Neural-network predictions for real and hypothetical materials

Formula	Symmetry	Functional	Result
YBeScSe4	P-3	ML-r²SCAN and r²SCAN+rVV10	electronic permittivity 7.03
Sr2Sn3O8	C2/m	ML-r2SCAN	electronic permittivity 3.41
FeS2F6	Cm	ML-HSE06	electronic permittivity 2.43
cryolite-type sodium hexafluoroindate	-	ML-r2SCAN	electronic permittivity by r2SCAN 1.99
CoF6Mg2	P42/mnm, no. 136	ML-HSE06	electronic permittivity 2.07
LiO7Sn3	C2/m, no. 12	ML-HSE06, on the structure from r²SCAN	electronic permittivity 3.74
La2N4SrTi	Cmcm, no. 63	ML-r2SCAN	electronic permittivity 6.97
Al6Ge4O20Sr3	P-1, no. 2	ML-r2SCAN	electronic permittivity by r2SCAN 2.79
YOsH5	Cmcm	ML-r2SCAN	electronic permittivity 7.41
Mg2GaF7	P42/mnm	ML-HSE06	electronic permittivity 1.99
K2TeO4	I4/mmm	ML-HSE06	electronic permittivity 2.98
Ca2Mn3O8	C2/m, no. 12	ML-HSE06	electronic permittivity 4.88
Al3O12ScW2	P42/mnm, no. 136	ML-r2SCAN	electronic permittivity 4.74
YAgSe2	P-421m	ML-r²SCANh	electronic permittivity 7.29
Tl3AgCr4O14	C2/c	ML-r2SCAN	electronic permittivity 4.43
Ca2Gd2O5	C2/m, no. 12	ML-r2SCAN	electronic permittivity by r2SCAN 3.87
Ca2HfPoO6	P21/c	ML-r2SCAN	electronic permittivity 4.82
AuCuO4Sc2	P-3m1, no. 164	ML-r2SCAN	electronic permittivity 6.11
SrLa4Si3O13	P-3	ML-r2SCAN	electronic permittivity by r2SCAN 3.62
B2CdO8Si2	Pnma, no. 62	ML-r2SCAN	electronic permittivity 2.83
AmO4Sr	Pbcm, no. 57	ML-HSE06, on the structure from r²SCANh	electronic permittivity in HSE06 5.29
B6O12TeZn4	I-43m, no. 217	ML-r2SCAN	electronic permittivity 3.49
zinc tungsten oxide	P21/c, no. 14	ML-HSE06	electronic permittivity 5.25
SiTe3Y	P-31m, no. 162	ML-r2SCAN	electronic permittivity by r2SCAN 7.89
gallium(III) phosphate	I-4, no. 82	ML-r2SCAN	electronic permittivity by r2SCAN 2.36
BaO8P2V	C2/m, no. 12	ML-HSE06	electronic permittivity 3.29
BO4SrY	Pnma, no. 62	ML-HSE06	electronic permittivity 3.04
PbMnSnO4	P4122	ML-r²SCAN+U and HSE06	electronic permittivity 4.47
BaGa2O4	P63	ML-r2SCAN	electronic permittivity 3.22
Al2Cl8GaTl	P-3m1, no. 164	ML-r2SCAN	electronic permittivity by r2SCAN 2.74
BiO4V	I41md, no. 109	ML-HSE06	electronic permittivity 6.69
CrH12Na5Si	P-1, no. 2	ML-r2SCAN	electronic permittivity by r2SCAN 3.02